Output of a DFT surrogate for real and hypothetical materials (not first-principles results):

Calculations on a-TaBaSiSrOxNy (Ta:Ba:Si:Sr = 58:28:8:6, O:N = 88:12) with ML-r2SCAN+rVV10 (remark: a learned potential made the glass) yield an energy of formation of -2.98 eV per atom.
Calculations on a-Ti₀.₇₂Zr₀.₂Nb₀.₀₈O₂.₀₄ with ML-r2SCAN+rVV10 (remark: a learned potential made the glass) yield an energy of formation of -3.34 eV per atom.
With ML-r2SCAN+rVV10, we obtain for a-Zn₀.₄₅Si₀.₂₄W₀.₂Mg₀.₁₁O₁.₆₄ (remark: a learned potential made the glass) an energy of formation of -2.29 eV per atom.
Calculations on amorphous Fe80B14P6 with ML-r²SCAN (remark: a learned potential made the glass) yield an energy of formation of 0.00 eV per atom.
With ML-r2SCAN+rVV10, we obtain for a-TaOxNy (O:N = 24:76) (remark: a learned potential made the glass) an energy of formation of -1.71 eV per atom.
Calculations on a-Al₀.₃₉Ti₀.₃₉Ca₀.₁₆Si₀.₀₆O₁.₆₄₅ with ML-r2SCAN+rVV10 (remark: a learned potential made the glass) yield an energy of formation of -3.28 eV per atom.
With ML-r2SCAN+rVV10, we obtain for a-Zn₀.₄₃Ga₀.₂₅Hf₀.₁₈Sn₀.₁₄O₁.₄₄₅ (remark: a learned potential made the glass) an energy of formation of -2.17 eV per atom.
With ML-r²SCAN, we obtain for amorphous Fe₀.₅Co₀.₁₅B₀.₃₅ alloy (remark: a learned potential made the glass) an energy of formation of -0.03 eV per atom.
Calculations on a-Si₀.₄₆Sr₀.₃₆Ge₀.₁₈O₁.₆₄ with ML-r2SCAN+rVV10 (remark: a learned potential made the glass) yield an energy of formation of -2.89 eV per atom.
Calculations on amorphous Si57N43 oxynitride with 52% N with ML-r2SCAN+rVV10 (remark: a learned potential made the glass) yield an energy of formation of -1.41 eV per atom.
Calculations on amorphous La32Si32Al24Ta12 oxide with ML-r2SCAN+rVV10 (remark: a learned potential made the glass) yield an energy of formation of -3.33 eV per atom.
With ML-r2SCAN+rVV10, we obtain for amorphous Sn70Ga16Cu14 oxide (remark: a learned potential made the glass) an energy of formation of -1.73 eV per atom.
Calculations on a-Ge₀.₄₅Te₀.₃Se₀.₂₅ with ML-r2SCAN+rVV10 (remark: a learned potential made the glass) yield an energy of formation of -0.03 eV per atom.
With ML-r2SCAN+rVV10, we obtain for a-YHfZrOxNy (Y:Hf:Zr = 54:38:8, O:N = 56:44) (remark: a learned potential made the glass) an energy of formation of -2.84 eV per atom.
Calculations on amorphous Zr49La38Cu13 oxynitride with 27% N with ML-r2SCAN+rVV10 (remark: a learned potential made the glass) yield an energy of formation of -2.93 eV per atom.
With ML-r2SCAN+rVV10, we obtain for amorphous Hf55Al45 oxynitride with 39% N (remark: a learned potential made the glass) an energy of formation of -2.69 eV per atom.
With ML-r2SCAN+rVV10, we obtain for amorphous Nb4Se51As45 (remark: a learned potential made the glass) an energy of formation of -0.06 eV per atom.
Calculations on a-As₀.₃₄Sb₀.₁₂Se₀.₅₄ with ML-r2SCAN+rVV10 (remark: a learned potential made the glass) yield an energy of formation of -0.06 eV per atom.
Calculations on a-SiSrOxNy (Si:Sr = 82:18, O:N = 43:57) with ML-r2SCAN+rVV10 (remark: a learned potential made the glass) yield an energy of formation of -1.92 eV per atom.
With ML-r2SCAN+rVV10, we obtain for a-Ge₀.₇₇Ti₀.₁₃Nb₀.₀₆Si₀.₀₄O₂.₀₃ (remark: a learned potential made the glass) an energy of formation of -2.03 eV per atom.
With ML-r2SCAN+rVV10, we obtain for a-Sc₀.₂₁Te₀.₅₉S₀.₂ (remark: a learned potential made the glass) an energy of formation of -0.55 eV per atom.
Calculations on a-Al₀.₃₄Si₀.₂₉Mg₀.₂₇B₀.₁O₁.₅₁ with ML-r2SCAN+rVV10 (remark: a learned potential made the glass) yield an energy of formation of -3.01 eV per atom.
Calculations on a-Ni₀.₂₇Fe₀.₂₄B₀.₁₇P₀.₃₂ with ML-r²SCAN (remark: a learned potential made the glass) yield an energy of formation of -0.15 eV per atom.
With ML-r2SCAN+rVV10, we obtain for a-P₀.₅₂Zn₀.₄₃In₀.₀₅O₁.₈₀₅ (remark: a learned potential made the glass) an energy of formation of -2.20 eV per atom.
With ML-r2SCAN+rVV10, we obtain for a-Sb₀.₃₉Se₀.₆₁ (remark: a learned potential made the glass) an energy of formation of -0.18 eV per atom.
Calculations on amorphous Y55Si24Hf21 oxide with ML-r2SCAN+rVV10 (remark: a learned potential made the glass) yield an energy of formation of -3.64 eV per atom.
With ML-r²SCAN, we obtain for amorphous Rh₀.₅₅W₀.₄Cr₀.₀₅ alloy (remark: a learned potential made the glass) an energy of formation of 0.16 eV per atom.
With ML-r2SCAN+rVV10, we obtain for amorphous Zn37P33Si30 oxide (remark: a learned potential made the glass) an energy of formation of -2.40 eV per atom.
Calculations on a-SiLiAlOxNy (Si:Li:Al = 59:33:8, O:N = 46:54) with ML-r2SCAN+rVV10 (remark: a learned potential made the glass) yield an energy of formation of -1.89 eV per atom.
With ML-r2SCAN+rVV10, we obtain for a-GeAlZrOxNy (Ge:Al:Zr = 52:27:21, O:N = 92:8) (remark: a learned potential made the glass) an energy of formation of -2.35 eV per atom.
With ML-r2SCAN+rVV10, we obtain for a-Zr₀.₇₄Ta₀.₂₆O₂.₁₃ (remark: a learned potential made the glass) an energy of formation of -3.49 eV per atom.
Calculations on amorphous Zr₀.₃₇Ti₀.₂₇Co₀.₁₈Ta₀.₁₈ alloy with ML-r²SCAN (remark: a learned potential made the glass) yield an energy of formation of 0.05 eV per atom.